Formula, Space group, Method, Remark, Result
YBTiOx glass (Y:B:Ti = 69:19:12), -, ML-r2SCAN+rVV10, a learned potential made the glass, formation energy -3.59 eV/atom
LuCuS2, R-3m, ML-DFT (r2SCAN), -, hole mass 0.80 m_e